Estimated by a model fitted to DFT

## Ca(001) on TiO2-ended BaTiO3(001)
ML-predicted r²SCAN+rVV10 results
remark: this method failed a lab check: a work of adhesion's change between two substrates
reversible work per unit area to separate the interface into two free surfaces: 2.6 J/m2

## film of NiAs(10-10) on PbS(110)
ML-predicted r²SCAN+rVV10 results
remark: this method failed a lab check: work of separation
work per unit area to separate the interface into two free surfaces: 0.7 J/m2

## Mg(0001) on TaN(11−20) (ε-TaN structure)
ML-predicted r²SCAN+rVV10 results
remark: this method has passed no lab check, and failed one on pairs that react
reversible work per unit area to separate the interface into two free surfaces: 2 J/m2

## film of ScRh3(110) on ZnP2(001)
ML-predicted r²SCAN+rVV10 results
remark: this method failed a lab check: work of separation
work per unit area to separate the interface into two free surfaces: 2.9 J/m2

## Ni(001) on V-ended V3Si(001)
ML-predicted r²SCAN+rVV10 results
remark: this method has passed no lab check, and failed one on pairs that react
reversible work per unit area to separate the interface into two free surfaces: 5 J/m2

## film of MgO(100) on KHoS2(0001)
ML-predicted r²SCAN+rVV10 results
work per unit area to separate the interface into two free surfaces: 0.2 J/m2

## film of NiB(010) on TiO(20-1)
ML-predicted r²SCAN+rVV10 results
work per unit area to separate the interface into two free surfaces: 3.3 J/m2

## film of NbIr(101) on Cu2HgGeS4(103)
ML-predicted r²SCAN+rVV10 results
remark: this method failed a lab check: work of separation
work per unit area to separate the interface into two free surfaces: 2.8 J/m2

## film of Cu3Sn(021) on Hf3Al3C5(0001)
ML-predicted r²SCAN+rVV10 results
work per unit area to separate the interface into two free surfaces: 2.6 J/m2

## film of TaN(10-10) (P-6m2) on NaMgAs(001)
ML-predicted r²SCAN+rVV10 results
remark: this method failed a lab check: work of separation
work per unit area to separate the interface into two free surfaces: 0.6 J/m2

## film of Rh(111) on Zr5Te6(10-11)
ML-predicted r²SCAN+rVV10 results
work per unit area to separate the interface into two free surfaces: 2.1 J/m2

## Cmcm NiB(111) on I41md NbAs(101)
ML-predicted r²SCAN+rVV10 results
work per unit area to separate the interface into two free surfaces: 2.8 J/m2